Estimates for ideal, clean interfaces

1. MnPd(001) [P4/mmm]/Ni3Sn4(001) [C2/m]: ML-predicted r2SCAN+rVV10 W_sep 3.49 J/m²
2. I-42d AgGaS2(110) on Fdd2 Ag2O3(010): ML-predicted r2SCAN+rVV10 W_sep 2.13 J/m²
3. CoAl(110) on a Sn-terminated 211 MAX-structured Ti2SnC(0001) substrate: ML-predicted r2SCAN+rVV10 (remark: this method has passed no lab check, and failed one on pairs that react) W_sep 2.68 J/m²
4. MnS(100) [Fm-3m]/ZnF2(100) [P42/mnm]: ML-predicted r2SCAN+rVV10 W_sep 0.75 J/m²
5. Na(110) on a molybdenum disilicide-structured WSi2(110) substrate: ML-predicted r2SCAN+rVV10 (remark: this method has passed no lab check, and failed one on pairs that react) W_sep 1.37 J/m²
6. CaBr2(110) [Pnnm]/KLaTe2(01-12) [R-3m]: ML-predicted r2SCAN+rVV10 W_sep 0.53 J/m²
7. Al(111) [Fm-3m]/RbYS2(10-14) [R-3m]: ML-predicted r2SCAN+rVV10 (remark: this method failed a lab check: work of separation) W_sep 0.49 J/m²
8. HoTl(110) [Pm-3m]/PrPt2(110) [Fd-3m]: ML-predicted r2SCAN+rVV10 W_sep 2.95 J/m²
9. P6/mmm YSi2(10-11) on I41/amd Mg2NF(101): ML-predicted r2SCAN+rVV10 (remark: this method failed a lab check: work of separation) W_sep 1.17 J/m²
10. LaZn5(11-21) [P6/mmm]/BaS3(100) [P-421m]: ML-predicted r2SCAN+rVV10 (remark: this method failed a lab check: work of separation) W_sep 2.02 J/m²
11. Ru(10-10) [P63/mmc]/LiO(0001) [P63/mmc]: ML-predicted r2SCAN+rVV10 (remark: this method failed a lab check: work of separation) W_sep 1.21 J/m²
12. Fm-3m ErAs(100) on P-4m2 Si3Ge(110) [diamond structure (100)]: ML-predicted r2SCAN+rVV10 (remark: this method failed a lab check: work of separation) W_sep 1.34 J/m²